Na6NiF8 [Amm2] | ML-r2SCAN+U | universal anisotropy index 0.15
HgAg3Ga2InScLa2 [P4/mmm, #123] | ML-r2SCAN meta-GGA | universal anisotropy index 0.7
Y8Ag2In [C2/m] | ML-r2SCAN meta-GGA | universal anisotropy index 0.9
Cu2CaGeSe4 [Ama2, #40] | ML-r2SCAN meta-GGA | universal anisotropy index 0.6
AlAg12Mg3 [P4/mmm, #123] | ML-r2SCAN meta-GGA | universal anisotropy index 3
ordered Mo0.25W0.75SeNO7 [R-3c, #167] | ML-r2SCAN meta-GGA | universal anisotropy index 1.7
TiNb2Mg2 [P4/mbm] | ML-r2SCAN meta-GGA | universal anisotropy index 0.7
Ag4Pd6La [P-6m2, #187] | ML-r2SCAN meta-GGA | universal anisotropy index 0.3
Ba5P [P4/mmm, #123] | ML-r2SCAN meta-GGA | universal anisotropy index 1.0
W3Mo4ReC7 [P-6m2, #187] | ML-r2SCAN meta-GGA | universal anisotropy index 0.13
Cu23Co6Y7 [P-3m1, #164] | ML-r2SCAN meta-GGA | universal anisotropy index 0.26
SnSc2O4Se [Pbcm, #57] | ML-r2SCAN meta-GGA | universal anisotropy index 0.6
HfRh3Ba2Si4 [P-4m2, #115] | ML-r2SCAN meta-GGA | universal anisotropy index 1.1
Cr4TiSc [F-43m, #216] | ML-r2SCAN meta-GGA | universal anisotropy index 0.23
Rh2Sn3In12Y7 [P2_1/m, #11] | ML-r2SCAN meta-GGA | universal anisotropy index 0.25
Au3Ca5 [I4/mcm, #140] | ML-r2SCAN meta-GGA | universal anisotropy index 0.5